{"formula": "Cu₂TeMoO₈", "sg": "P-1", "xc": "ML-r²SCAN", "magnetic moment per atom [μ_B/atom]": 0.00}